ML estimates for known or invented materials (not calculations)

According to ML-r²SCAN+rVV10, Pnnm OsP2(001) on R-3c Ga2O3(01-12) has a minimum distance across the interface d_min of 1.69 Å.

According to ML-r²SCAN+rVV10, AlInN2(010) [wurtzite (10-10)] on top of VRh3(110) has a minimum distance across the interface d_min of 1.89 Å.

According to ML-r²SCAN+rVV10, CuBSe2(101) on top of HfGeO4(001) has a minimum distance across the interface d_min of 1.94 Å.

According to ML-r²SCAN+rVV10, hexagonal C(0001) on top of NdN(100) has a minimum distance across the interface d_min of 3.21 Å.

At the ML-r²SCAN+rVV10 level, NiAl(110) on top of CuNbO3(110) shows a minimum distance across the interface d_min of 1.81 Å.

According to ML-r²SCAN+rVV10, PdCoO2(0001) on top of LiRhO2(0001) has a minimum distance across the interface d_min of 2.09 Å.

According to ML-r²SCAN+rVV10, B13C2(01-12) on top of As2Te3(001) has a minimum distance across the interface d_min of 2.02 Å.

According to ML-r²SCAN+rVV10, TiRu(110) on top of PdGa(110), lattice match 3 has a minimum distance across the interface d_min of 2.49 Å.

According to ML-r²SCAN+rVV10, CuCl(100) on top of CdCN2(01-12) has a minimum distance across the interface d_min of 1.95 Å.

At the ML-r²SCAN+rVV10 level, RbLuS2(0001) on top of BaHfN2(001) shows a minimum distance across the interface d_min of 3.09 Å.

According to ML-r²SCAN+rVV10, CdTe(110) on top of Ir3Si4(100), lattice match 2 has a minimum distance across the interface d_min of 2.57 Å.

According to ML-r²SCAN+rVV10, Fm-3m ScSb(100) on Pnnm FeAs2(101) has a minimum distance across the interface d_min of 2.62 Å.